Machine-learning estimates, not calculations

Task: estimate the ML-predicted r²SCAN+rVV10 result for Fm-3m HfB12(110) on R-3c NdAlO3(10-14) (remark: this method failed a lab check: work of separation).
Answer: work of separation (WoS) 2.66 J/m2

Task: estimate the ML-predicted r²SCAN+rVV10 result for ζ-Fe2N-type W2C(010) on hexagonal Li3As(10-11) (remark: this method failed a lab check: work of separation).
Answer: work of separation (WoS) 2.12 J/m2

Task: estimate the ML-predicted r²SCAN+rVV10 result for Cmcm VB(010) on Imma Zn2SnO4(010) [spinel (110)] (remark: this method failed a lab check: work of separation).
Answer: work of separation (WoS) 4.18 J/m2

Task: estimate the ML-predicted r²SCAN+rVV10 result for orthorhombic perovskite YScO3(001) on cubic VFeSb(110).
Answer: work of separation (WoS) 2.36 J/m2

Q: What does ML-predicted r²SCAN+rVV10 give for hexagonal Nb2GaC(0001) on delafossite PtCoO2(01-12)?
A: The work of separation (WoS) is 4.24 J/m2.

Q: What does ML-predicted r²SCAN+rVV10 give for Fm-3m CaF2(110) on R3m RbIO3(11-20)?
A: The work of separation (WoS) is 0.49 J/m2.

Q: What does ML-predicted r²SCAN+rVV10 give for cubic FeCo(110) on double perovskite Ca3WO6(001) (remark: this method failed a lab check: work of separation)?
A: The work of separation (WoS) is 1.4 J/m2.

Q: What does ML-predicted r²SCAN+rVV10 give for cubic LaH2(111) on trigonal BeF2(10-10) (remark: this method failed a lab check: work of separation)?
A: The work of separation (WoS) is 0.86 J/m2.

Task: estimate the ML-predicted r²SCAN+rVV10 result for Fm-3m BaF2(111) on P-3m1 Ge2Sb2Te5(0001).
Answer: work of separation (WoS) 0.29 J/m2

Q: What does ML-predicted r²SCAN+rVV10 give for orthorhombic Y3TaO7(100) on tetragonal CuGaS2(110)?
A: The work of separation (WoS) is 0.95 J/m2.

Q: What does ML-predicted r²SCAN+rVV10 give for tetragonal MgF2(101) on orthorhombic Al4CO4(010)?
A: The work of separation (WoS) is 1.34 J/m2.

Task: estimate the ML-predicted r²SCAN+rVV10 result for anti-K2NiF4-type Ca4P2O(001) on cubic GaSb(100).
Answer: work of separation (WoS) 0.95 J/m2

Q: What does ML-predicted r²SCAN+rVV10 give for trigonal NiTe2(0001) on rhombohedral LiPb(11-20)?
A: The work of separation (WoS) is 0.77 J/m2.

Task: estimate the ML-predicted r²SCAN+rVV10 result for P6/mmm AlB2(10-12) on P-4m2 InGaSb2(112) [zincblende (110)] (remark: this method failed a lab check: work of separation).
Answer: work of separation (WoS) 1.34 J/m2

Task: estimate the ML-predicted r²SCAN+rVV10 result for hexagonal LaZn5(0001) on rhombohedral Ge4As2Te7(0001) (remark: this method failed a lab check: work of separation).
Answer: work of separation (WoS) 1.05 J/m2

Q: What does ML-predicted r²SCAN+rVV10 give for tetragonal NbP(103) on α-GaF3(01-12) (remark: this method failed a lab check: work of separation)?
A: The work of separation (WoS) is 0.57 J/m2.

Q: What does ML-predicted r²SCAN+rVV10 give for Pm-3m LaPd3(100) on Pnma PdSi(011)?
A: The work of separation (WoS) is 3.42 J/m2.

Task: estimate the ML-predicted r²SCAN+rVV10 result for hexagonal Zr(10-10) on body-centered cubic Ta(110).
Answer: work of separation (WoS) 4.23 J/m2

Q: What does ML-predicted r²SCAN+rVV10 give for cubic ZrB12(100) on cubic HfW2(110)?
A: The work of separation (WoS) is 5.76 J/m2.

Task: estimate the ML-predicted r²SCAN+rVV10 result for orthorhombic TiSi(001) on wurtzite-stannite Cu2HgSiSe4(110) (remark: this method failed a lab check: work of separation).
Answer: work of separation (WoS) 1.19 J/m2

Q: What does ML-predicted r²SCAN+rVV10 give for face-centered cubic Au(111) on tetragonal Mo2B(001)?
A: The work of separation (WoS) is 3.64 J/m2.

Task: estimate the ML-predicted r²SCAN+rVV10 result for C2/m NbSb2(10-1) on I-42d SiO2(100) (remark: this method failed a lab check: work of separation).
Answer: work of separation (WoS) 1.38 J/m2

Q: What does ML-predicted r²SCAN+rVV10 give for TaN(10-11) [P-6m2] on cubic C(111) (remark: this method failed a lab check: work of separation)?
A: The work of separation (WoS) is 5.66 J/m2.

Task: estimate the ML-predicted r²SCAN+rVV10 result for orthorhombic Zr3AlN(001) on hexagonal Zr(10-11).
Answer: work of separation (WoS) 3.88 J/m2